Within ML-r²SCAN, K2AcIO6 (Fm-3m) (at 300 K) is found to have an anharmonic linewidth/frequency (heat-capacity-weighted, %) of 3.43. Within ML-r2SCAN+rVV10, aluminium chloride (AlCl3) (No. 12) (absolute temperature 300 K) is found to have an anharmonic linewidth/frequency (heat-capacity-weighted, %) of 1.56. Ba$_{2}$YB$_{2}$O$_{6}$F (P2$_{1}$/m) (at 300 K) was studied in ML-r²SCAN, where its anharmonic linewidth/frequency (heat-capacity-weighted, %) equals 4.71. Zn3Mn5O8 (R-3m) (at 300 K) was studied in ML-r2SCAN+U, where its anharmonic linewidth/frequency (heat-capacity-weighted, %) equals 4.08. ordered ZnSe$_{0.75}$S$_{0.25}$ (Pmn2$_{1}$) (at 300 K) was studied in ML-r2SCAN+rVV10, where its anharmonic linewidth/frequency (heat-capacity-weighted, %) equals 1.11. Within ML-r2SCAN+rVV10, Ba2La2SiSe7 (Ama2) (at 300 K) is found to have an anharmonic linewidth/frequency (heat-capacity-weighted, %) of 2.22. LiHfSO$_{5}$H (P2$_{1}$/c) (at 300 K) was studied in ML-r2SCAN+U, where its anharmonic linewidth/frequency (heat-capacity-weighted, %) equals 4.09. FeAsO$_{3}$ (P2$_{1}$/c) (at 300 K) was studied in ML-r2SCAN+U, where its anharmonic linewidth/frequency (heat-capacity-weighted, %) equals 2.47. Within ML-r²SCAN, Sr$_{2}$GeO$_{4}$ (P2$_{1}$/c) (at 300 K) is found to have an anharmonic linewidth/frequency (heat-capacity-weighted, %) of 3.40. Co$_{5}$Nb$_{4}$Sb$_{5}$ (I$\bar{4}$) (at 300 K) was studied in ML-r²SCAN, where its anharmonic linewidth/frequency (heat-capacity-weighted, %) equals 0.42. InYNa$_{2}$Se$_{4}$ (P2/c) (at 300 K) was studied in ML-r²SCAN, where its anharmonic linewidth/frequency (heat-capacity-weighted, %) equals 3.94. Cr$_{2}$BeSeS$_{3}$ (Imm2) (at 300 K) was studied in ML-r²SCAN, where its anharmonic linewidth/frequency (heat-capacity-weighted, %) equals 0.49. Within ML-r2SCAN+U, SCoO$_{2}$ (R$\bar{3}$m) (at 300 K) is found to have an anharmonic linewidth/frequency (heat-capacity-weighted, %) of 2.81. Within ML-r2SCAN+rVV10, AgHCdSnS$_{4}$ (I$\bar{4}$) (at 300 K) is found to have an anharmonic linewidth/frequency (heat-capacity-weighted, %) of 4.31. Within ML-r²SCAN, CdMg$_{2}$Se$_{3}$ (Cmc2$_{1}$) (at 300 K) is found to have an anharmonic linewidth/frequency (heat-capacity-weighted, %) of 1.21. Ga$_{2}$Ca$_{4}$Te$_{2}$S$_{5}$ (P4/mbm) (at 300 K) was studied in ML-r2SCAN+rVV10, where its anharmonic linewidth/frequency (heat-capacity-weighted, %) equals 2.43.